Surrogate-model predictions

| crystal | method | remark | work of separation [J/m2] |
|---|---|---|---|
| Fm-3m Th(100) on C2/c NdB3O6(10-1) | surrogate r2SCAN+rVV10 | this method failed a lab check: work of separation | 1.4 |
| P42/ncm AuBr(001) on P42/mnm NiF2(100) | surrogate r2SCAN+rVV10 | - | 0.2 |
| AuSn$_{4}$ (010) grown on Ta$_{2}$C (10$\bar{1}$0) | surrogate r2SCAN+rVV10 | - | 3.1 |
| Zr (0001)/MoN (0001) (δ-MoN structure) stack | surrogate r2SCAN+rVV10 | this method has passed no lab check, and failed one on pairs that react | 5.2 |
| CaZnF$_{4}$ (001) grown on CaO (100) | surrogate r2SCAN+rVV10 | - | 1 |
| MnSb (10$\bar{1}$1) grown on NbAs (101) | surrogate r2SCAN+rVV10 | - | 2.3 |
| Zr$_{2}$Si (001) grown on K$_{2}$MgH$_{4}$ (001) | surrogate r2SCAN+rVV10 | this method failed a lab check: work of separation | 0.6 |
| cubic HfO$_{2}$ (111) grown on MgF$_{2}$ (100) | surrogate r2SCAN+rVV10 | - | 1.3 |
| Fe$_{3}$O$_{4}$ (110) grown on YPt$_{3}$ (110) | surrogate r2SCAN+rVV10 | - | 3.1 |
| Mo$_{5}$Ge$_{3}$ (110) grown on rhombohedral GeTe (11$\bar{2}$0) | surrogate r2SCAN+rVV10 | this method failed a lab check: work of separation | 2.3 |
| Pnma Pt2Ge3(100) on P4/mbm Nb3Si2(110) | surrogate r2SCAN+rVV10 | - | 3.9 |
| Ba$_{2}$In$_{2}$O$_{5}$ (100) grown on AgAlSe$_{2}$ (101) | surrogate r2SCAN+rVV10 | - | 2.6 |
| Cr$_{3}$C$_{2}$ (101) grown on CrSb (10$\bar{1}$0) | surrogate r2SCAN+rVV10 | - | 2.6 |
| KErS$_{2}$ (0001) grown on Rb$_{2}$TeCl$_{6}$ (111) | surrogate r2SCAN+rVV10 | - | 0.3 |
| Mg (0001)/Al-terminated LiAlO$_{2}$ (101) (γ-LiAlO2 structure) stack | surrogate r2SCAN+rVV10 | this method failed a lab check: a work of adhesion's change between two substrates | 1.4 |
| In (110) grown on TaTe$_{4}$ (110) | surrogate r2SCAN+rVV10 | - | 0.6 |